These calculated values have been blurred a little, so none is exact.

The approximate HSE06 prediction for the binding energy (positive if they attract) (Fermi level at the host's own trapped hole's level) of Ti on Hf's site next to Y on Zr's site in HfZrO4 (Pc, an ordered alloy) (remark: the host may rearrange around Ti_Hf–Y_Zr(+1); the host may rearrange around Ti_Hf(+2); the host may rearrange around Y_Zr(+1)) is -0.02 eV.
With the approximate HSE06 functional, the binding energy (positive if they attract) (Fermi level at the host's own trapped electron's level) for a vacancy of O next to a vacancy of O in ZrSiO4 (I41/amd) works out to -0.1 eV.
Question: For the N–F complex (N<sub>O</sub>–F<sub>i</sub>) in InGaZnO<sub>4</sub> (P2/m, an ordered alloy) (remark: N_O–F_i(+1) can rearrange into a lower defect; the host may rearrange around N_O–F_i(+1); N_O–F_i can rearrange into a lower defect; the host may rearrange around N_O(+2); F_i can rearrange into a lower defect), what is the binding energy (positive if they attract) (N_O(+2) + F_i(-1) → N_O–F_i(+1)) in approximate r2SCAN? Answer: about 2.6 eV.
The value we adopt for the approximate HSE06 binding energy (positive if they attract) (Mg_Al(-1) + v_Al(-1) → Mg_Al–v_Al(-2)) of Mg on Al's site next to a vacancy of Al in wurtzite AlN (P63mc) (remark: Mg_Al–v_Al can rearrange into a lower defect; v_Al can rearrange into a lower defect) is about -0.5 eV.
Method: approximate PBE0; property: binding energy (positive if they attract) (N_O(+4) + W_In(+3) → N_O–W_In(+7)); structure: N on O's site next to W on In's site in InGaZnO4 (P2/m, an ordered alloy) (remark: N_O–W_In(+7) has rearranged away from the named sites; N_O–W_In(+7) may not be converged; N_O(+4) may not be converged; W_In(+3) may not be converged); value: about -2.68 eV.
The entry for the Ti–F complex (Ti<sub>Zr</sub>–F<sub>i</sub>) in monoclinic ZrO<sub>2</sub> (remark: Ti_Zr–F_i can rearrange into a lower defect; F_i can rearrange into a lower defect) records the approximate HSE06 binding energy (positive if they attract) (Ti_Zr(0) + F_i(-1) → Ti_Zr–F_i(-1)) as about 0.07 eV.
Evaluating the binding energy (positive if they attract) (Fermi level at the host's own trapped hole's level) for the Sc–vacancy complex (Sc<sub>Hf</sub>–V<sub>O</sub>) in monoclinic HfO<sub>2</sub> (remark: the host may rearrange around Sc_Hf(+1)) with approximate HSE06 gives about 0.70 eV.
Estimated binding energy (positive if they attract) (Zn_Cu(-1) + Zn_Cu(0) → Zn_Cu–Zn_Cu(-1)) for the Zn–Zn complex (Zn<sub>Cu</sub>–Zn<sub>Cu</sub>) in cuprite Cu<sub>2</sub>O (remark: the host may rearrange around Zn_Cu–Zn_Cu(-1)) (approximate r2SCAN): about 0.91 eV.
Q: What is the approximate HSE06 binding energy (positive if they attract) (C_Si(0) + Mg_Si(0) → C_Si–Mg_Si(0)) for C on Si's site next to Mg on Si's site in 4H-SiC (P63mc)? A: about 0.66 eV.
The approximate PBE0 number for the binding energy (positive if they attract) (La_Zr(-1) + Nb_Zr(+1) → La_Zr–Nb_Zr(0)) of the La–Nb complex (La<sub>Zr</sub>–Nb<sub>Zr</sub>) in baddeleyite (ZrO<sub>2</sub>) is about 0.17 eV.
The approximate HSE06 functional places the binding energy (positive if they attract) (Fermi level at mid-gap) for the Al–K complex (Al<sub>Si</sub>–K<sub>i</sub>) in alpha-quartz SiO<sub>2</sub> at about 1.24 eV.
As for the Ge–Sc complex (Ge<sub>Zr</sub>–Sc<sub>Zr</sub>) in monoclinic ZrO<sub>2</sub>, the binding energy (positive if they attract) (Ge_Zr(0) + Sc_Zr(-1) → Ge_Zr–Sc_Zr(-1)) with approximate PBE0 comes out at about 0.0 eV.
For the F–Mg complex (F<sub>O</sub>–Mg<sub>Ti</sub>) in rutile TiO<sub>2</sub> (remark: sensitive to the host's soft mode), approximate HSE06 gives the binding energy (positive if they attract) (F_O(+1) + Mg_Ti(-2) → F_O–Mg_Ti(-1)) as about 0.4 eV.
Approximate PBE0 | Si on Hf's site next to Ta on Hf's site in HfO2 (Pca21) | binding energy (positive if they attract) (Si_Hf(0) + Ta_Hf(+1) → Si_Hf–Ta_Hf(+1)) | about 0.45 eV
The approximate r2SCAN binding energy (positive if they attract) (Bi_Si(+1) + Se_Si(0) → Bi_Si–Se_Si(+1)) for Bi on Si's site next to Se on Si's site in diamond cubic Si (Fd-3m) is about 0.20 eV.
For the O–O complex (O<sub>i</sub>–O<sub>i</sub>) in hexagonal La<sub>2</sub>O<sub>3</sub> (P-3m1), the binding energy (positive if they attract) (O_i(-2) + O_i(-2) → O_i–O_i(-4)) at the approximate PBE0 level of theory is about 0.24 eV.
